{"compound": "(La,Sn)Ox-inserted amorphous SiO2/HfO2 (inserted cations: 50% La, 50% Sn)", "method": "ML-r2SCAN", "remark": "a learned potential made the glass; this method failed a lab check; the HfO2 is largely crystalline", "threshold shift [V]": -0.366}
{"compound": "(Ba,Al)Ox-inserted amorphous SiO2/HfO2 (inserted cations: 75% Ba, 25% Al)", "method": "ML-r2SCAN", "remark": "a learned potential made the glass; this method failed a lab check; the HfO2 is largely crystalline", "threshold shift [V]": -1.076}
{"compound": "amorphous SiO2/HfO2 with an oxide layer of 75% U and 25% Al", "method": "ML-r2SCAN", "remark": "a learned potential made the glass; this method failed a lab check; the HfO2 is largely crystalline", "threshold shift [V]": -0.115}
{"compound": "(Gd,Eu)Ox-inserted amorphous SiO2/HfO2 (inserted cations: 75% Gd, 25% Eu)", "method": "ML-r2SCAN", "remark": "a learned potential made the glass; this method failed a lab check; the HfO2 is largely crystalline", "threshold shift [V]": -0.451}
{"compound": "amorphous SiO2/HfO2 with an oxide layer of Sn", "method": "ML-r2SCAN", "remark": "a learned potential made the glass; this method failed a lab check; the HfO2 is largely crystalline", "threshold shift [V]": -0.016}
{"compound": "(Mo,Zr)Ox-inserted amorphous SiO2/HfO2 (inserted cations: 50% Mo, 50% Zr)", "method": "ML-r2SCAN", "remark": "a learned potential made the glass; this method failed a lab check; the HfO2 is largely crystalline", "threshold shift [V]": -0.177}
{"compound": "(Ho,Ti)Ox-inserted amorphous SiO2/HfO2 (inserted cations: 75% Ho, 25% Ti)", "method": "ML-r2SCAN", "remark": "a learned potential made the glass; this method failed a lab check; the HfO2 is largely crystalline", "threshold shift [V]": -0.246}
{"compound": "amorphous SiO2/HfO2 with an oxide layer of 75% Li and 25% Mo", "method": "ML-r2SCAN", "remark": "a learned potential made the glass; this method failed a lab check; the HfO2 is largely crystalline", "threshold shift [V]": -0.866}
{"compound": "(Na,Tl)Ox-inserted amorphous SiO2/HfO2 (inserted cations: 50% Na, 50% Tl)", "method": "ML-r2SCAN", "remark": "a learned potential made the glass; this method failed a lab check; the HfO2 is largely crystalline", "threshold shift [V]": -1.378}
{"compound": "(Be,Ta)Ox-inserted amorphous SiO2/HfO2 (inserted cations: 75% Be, 25% Ta)", "method": "ML-r2SCAN", "remark": "a learned potential made the glass; this method failed a lab check; the HfO2 is largely crystalline", "threshold shift [V]": 0.103}
{"compound": "(Ce,Na)Ox-inserted amorphous SiO2/HfO2 (inserted cations: 50% Ce, 50% Na)", "method": "ML-r2SCAN", "remark": "a learned potential made the glass; this method failed a lab check; the HfO2 is largely crystalline", "threshold shift [V]": -0.973}
{"compound": "(La,Tc)Ox-inserted amorphous SiO2/HfO2 (inserted cations: 50% La, 50% Tc)", "method": "ML-r2SCAN", "remark": "a learned potential made the glass; this method failed a lab check; the HfO2 is largely crystalline", "threshold shift [V]": -0.470}
{"compound": "amorphous SiO2/HfO2 with an oxide layer of 75% Al and 25% Sc", "method": "ML-r2SCAN", "remark": "a learned potential made the glass; this method failed a lab check; the HfO2 is largely crystalline", "threshold shift [V]": 0.070}
{"compound": "amorphous SiO2/HfO2 with an oxide layer of 50% Ba and 50% Ti, at 3.6×10¹⁴ cations/cm²", "method": "ML-r2SCAN", "remark": "a learned potential made the glass; this method failed a lab check; the HfO2 is largely crystalline", "threshold shift [V]": -0.776}
{"compound": "(Ti,Ba)Ox-inserted amorphous SiO2/HfO2 (inserted cations: 75% Ti, 25% Ba)", "method": "ML-r2SCAN", "remark": "a learned potential made the glass; this method failed a lab check; the HfO2 is largely crystalline", "threshold shift [V]": -0.495}
{"compound": "(Ga,Ag)Ox-inserted amorphous SiO2/HfO2 (inserted cations: 75% Ga, 25% Ag)", "method": "ML-r2SCAN", "remark": "a learned potential made the glass; this method failed a lab check; the HfO2 is largely crystalline", "threshold shift [V]": -0.334}